a-Ge$_6$Sb$_{10}$Se$_{84}$ (at.%) was studied in an ML model of a learned potential, where its density ρ equals 4.4 g/cc.

a-Si$_{0.52}$Sc$_{0.48}$O$_{0.94}$N$_{0.55}$ was studied in an ML model of a learned potential, where its density ρ equals 3.3 g/cc.

Within an ML model of a learned potential, a-(Al$_2$O$_3$)$_{0.493}$(SiO$_2$)$_{0.358}$(TiO$_2$)$_{0.149}$ is found to have a density ρ of 2.8 g/cc.

Within an ML model of a learned potential, a-(SiO$_2$)$_{0.93}$(Sc$_2$O$_3$)$_{0.043}$(Y$_2$O$_3$)$_{0.027}$ is found to have a density ρ of 2.4 g/cc.

a-Sc$_9$Ge$_{19}$As$_{25}$Se$_6$S$_{41}$ (at.%) was studied in an ML model of a learned potential, where its density ρ equals 3.4 g/cc.

a-(Al$_2$O$_3$)$_{0.77}$(Ta$_2$O$_5$)$_{0.23}$ was studied in an ML model of a learned potential, where its density ρ equals 4.5 g/cc.

Within an ML model of a learned potential, a-(Sc$_2$O$_3$)$_{0.467}$(Al$_2$O$_3$)$_{0.327}$(Ta$_2$O$_5$)$_{0.075}$(SiO$_2$)$_{0.131}$ is found to have a density ρ of 3.9 g/cc.

a-SiO$_2$–TiO$_2$ (73 mol% SiO$_2$, 27 mol% TiO$_2$) was studied in an ML model of a learned potential, where its density ρ equals 2.5 g/cc.